Output of a DFT surrogate (not simulated directly)

ML-DFT (r2SCAN) gives YTaS$_4$ (space group P3m1) a bulk modulus K of 27 GPa.

ML-DFT (r2SCAN) gives Mn$_2$Pd$_3$S$_6$ (space group Im$\bar{3}$m) a bulk modulus K of 64 GPa.